Learned estimates of DFT results for known or invented materials (not simulated directly)

Formula & Functional & Remark & Electron barrier [eV] \\
\hline
orthorhombic HfSi$_{2}$(001)/cubic InAs(100) stack & ML-r2SCAN+rVV10 with HSE06 band edges & this method failed a lab check & -0.1 \\
Fm-3m Al(110) on Cmc21 SrBi2Ta2O9(110) & ML-r2SCAN+rVV10 with HSE06 band edges & this method failed a lab check & 0.1 \\
I4/m Nb5Se4(110) on P43212 ZnP2(001) & ML-r2SCAN+rVV10 with HSE06 band edges & this method failed a lab check & 1.0 \\
P63/mmc Mg(0001) on Cmce BaB2Se6(001) & ML-r2SCAN+rVV10 with HSE06 band edges & this method failed a lab check & 1.0 \\
Pmmn Ag3Sn(100) on R-3m NiCl2(0001) & ML-r2SCAN+rVV10 with HSE06 band edges & this method failed a lab check & 1.1 \\
cubic TiN(100)/chalcopyrite CuAlTe$_{2}$(110) stack & ML-r2SCAN+rVV10 with HSE06 band edges & this method failed a lab check & 1.4 \\
MAX-phase Ti$_{2}$AlN(0001)/monoclinic Bi$_{2}$In$_{4}$S$_{9}$(100) stack & ML-r2SCAN+rVV10 with HSE06 band edges & this method failed a lab check & 0.3 \\
hexagonal Yb$_{3}$Si$_{5}$(10-10)/rock-salt LiF(100) stack, lattice match 2 & ML-r2SCAN+rVV10 with HSE06 band edges & this method failed a lab check & 4.7 \\
cubic ZrC(100)/cubic SiC$_{2}$N$_{4}$(100) stack & ML-r2SCAN+rVV10 with HSE06 band edges & this method failed a lab check & 3.4 \\
rhombohedral Sb(0001)/orthorhombic AlGaN$_{2}$(100) [wurtzite (11-20)] stack & ML-r2SCAN+rVV10 with HSE06 band edges & this method failed a lab check & 2.1 \\
P6/mmm YSi2(10-11) on Pmc21 AlGaN2(100) [wurtzite (11-20)] & ML-r2SCAN+rVV10 with HSE06 band edges & this method failed a lab check & 1.7 \\
cubic VN(100)/monoclinic BiVO$_{4}$(010) stack & ML-r2SCAN+rVV10 with HSE06 band edges & this method failed a lab check & 0.2 \\
cubic ScPt(110)/cubic PbTiO$_{3}$(100) stack & ML-r2SCAN+rVV10 with HSE06 band edges & this method failed a lab check & 0.1 \\
P63/mcm Hf5Al3N(10-10) on Cmcm InPO4(011) & ML-r2SCAN+rVV10 with HSE06 band edges & this method failed a lab check & 0.8 \\
Im-3m Na(100) on I4/mmm BaO2(001) & ML-r2SCAN+rVV10 with HSE06 band edges & this method failed a lab check & 0.9 \\
monoclinic ZrTe$_{3}$(001)/monoclinic Al$_{2}$O$_{3}$(100) stack & ML-r2SCAN+rVV10 with HSE06 band edges & this method failed a lab check & 3.8 \\